## amorphous In54B23P23 oxide
ML-r2SCAN+rVV10 results
remark: a learned potential made the glass
E: 78 GPa